Estimated by a model fitted to DFT

tetragonal ZrSiS(001) covered by orthorhombic SrNbO3(010); ML-predicted r²SCAN+rVV10; work of separation 1.3 J m-2